None of the values below was calculated or measured; each is a machine-learned estimate of what the named method would yield. Some random noise has been added.

The ML-predicted HSE06 functional places the defect binding energy (pair and separate parts all uncharged, positive means bound) for a complex of Mg at a site normally held by Zn and the V_Zn defect at nearest-neighbour separation in ZnO (P63mc) at 0.3 eV.
At the ML-predicted HSE06 level, the binding energy (drop in energy from two distant neutral defects to one neutral pair) for the V_La defect paired with Au substituting for La at nearest-neighbour distance in La2O3 is about 0.3 eV.
Q: What is the ML-predicted HSE06 defect binding energy (pair and separate parts all uncharged, positive means bound) for a pair of adjacent defects in rutile SnO2 comprising substitutional Sb on the O site and one Br atom in place of a host O atom? A: 0.52 eV.
The ML-predicted HSE06 data give the pair binding energy (neutral charge states, negative if unbound) for the nearest-neighbour pair of substitutional H on the S site and a single Na interstitial in ZnS as 2.21 eV.
The ML-predicted HSE06 number for the pairwise binding energy of an interstitial Zr atom paired with vanadium at an interstitial site at nearest-neighbour distance in SiC (P63mc) (remark: all defects neutral) is about 2.5 eV.
Using ML-predicted HSE06, we find that the pair dissociation energy (energy needed to split the neutral pair into isolated neutral defects) for a pair of adjacent defects in monolayer WS2 comprising a single S vacancy and the Cr_W substitutional defect is about 0.61 eV.
ML-predicted HSE06 | a single Ta adatom immediately neighbouring La on the Mo sublattice in monolayer MoS2 | binding energy (separated minus paired, all defects neutral) | 1.51 eV
